Machine-learning estimates for known or invented materials:

La2Ni3 on SiGe(001) was studied in ML-r2SCAN, where its interface energy equals -1.37 J/m². As on S's site in SnS (Pnma) (in the growth that favours it most) was studied in ML-r²SCAN+rVV10 with HSE06 band edges (remark: further charges may be stable), where its formation energy with Fermi level in mid gap equals 0.38 eV. Within ML-r²SCAN+rVV10, In34Ga17Ge10S39 glass (at.%) (remark: a learned potential made the glass) is found to have a density of 5.01 g/cm³. Within ML-HSE06 + SOC, a HgCdS (62.5% Hg)/MgSeTe (6.25% Te) heterostructure, coherently strained to (001)-oriented InP (remark: this method failed a lab check) is found to have a hole barrier from the first layer into the second of 0.37 eV.